Machine-learning estimates:

formula & symmetry & system & theory & remark & defect formation energy at mid-gap under the most favorable growth conditions [eV] \\
\hline
CuHgLiSe$_4$Si & I$\bar{4}$ & platinum atom occupying a mercury lattice site (Pt$_\text{Hg}$) & an ML model of the study of a defect (r²SCAN, against HSE06's band edges) & further charges may be stable & 1.72 \\